Within ML-DFT (r2SCAN), AuGaS₂ (Pc) is found to have an electron effective mass of 0.40 m_e.

CoAs₂O₇ (P-1) was studied in ML-r2SCAN+U, where its electron effective mass equals 11.8 m_e.

Within ML-r2SCAN+rVV10, TlBrF2 (C2/m) is found to have an electron effective mass of 0.48 m_e.

Sr₂DyNaO₆ (P2₁/c) was studied in ML-DFT (r2SCAN), where its electron effective mass equals 1.68 m_e.